{"compound": "PbAs3", "space_group": "No. 12", "system": "neutral As monovacancy (VAs), As-rich", "method": "ML-r2SCAN", "energy of formation [eV]": 1.0}